Estimates for ideal, clean interfaces

Crystal  Method  Remark  Result
Chevrel-phase Mo3Te4(10-11)/rhombohedral ZnPdF6(01-12) junction  ML-r2SCAN+rVV10  this method failed a lab check: work of separation  interface separation energy 0.7 J/m2
trigonal Co2AlSi2(0001)/orthorhombic Pb3O4(110) junction  ML-r2SCAN+rVV10  this method failed a lab check: work of separation  interface separation energy 1.1 J/m2
tetragonal Ir3Si(001)/orthorhombic Ir3Si4(100) junction  ML-r2SCAN+rVV10  -  interface separation energy 4.6 J/m2
orthorhombic YGe(111)/cubic OsSi(110) junction  ML-r2SCAN+rVV10  this method failed a lab check: work of separation  interface separation energy 2.9 J/m2
P6/mmm YCu5(0001) on P6/mmm AlB2(10-11)  ML-r2SCAN+rVV10  -  interface separation energy 3 J/m2
kesterite Cu2ZnSnS4(001)/tetragonal BaMoO4(001) junction  ML-r2SCAN+rVV10  -  interface separation energy 0.8 J/m2
Pm-3m PrCd(100) on R-3m CuRhO2(01-12)  ML-r2SCAN+rVV10  this method failed a lab check: work of separation  interface separation energy 3.8 J/m2
Si2N2O(010) (sinoite structure)/Mg(0001) interface  ML-r2SCAN+rVV10  this method failed its lab check  work of interfacial separation per unit area 1.7 J/m2
tetragonal FePt(101)/cubic HfC(100) junction  ML-r2SCAN+rVV10  -  interface separation energy 2.4 J/m2
hexagonal AlB2(0001)/fluorite CaF2(111) junction  ML-r2SCAN+rVV10  this method failed a lab check: work of separation  interface separation energy 0.4 J/m2
cubic TiW(100) [bcc (100)]/orthorhombic BaI2(001) junction  ML-r2SCAN+rVV10  this method failed a lab check: work of separation  interface separation energy 0.8 J/m2
cubic PrB6(111)/cubic CeO2(111) junction  ML-r2SCAN+rVV10  this method failed a lab check: work of separation  interface separation energy 1.5 J/m2
hexagonal MoSe2(0001)/orthorhombic Ag2GeS3(010) junction  ML-r2SCAN+rVV10  -  interface separation energy 0.3 J/m2
tetragonal SrMoO4(001)/perovskite YScO3(100) junction  ML-r2SCAN+rVV10  -  interface separation energy 1.1 J/m2
tetragonal NbAs(103)/cubic VN(100) junction  ML-r2SCAN+rVV10  -  interface separation energy 1.4 J/m2
TaN(10-10) (P-62m)/xenotime TbPO4(110) junction  ML-r2SCAN+rVV10  this method failed a lab check: work of separation  interface separation energy 2.2 J/m2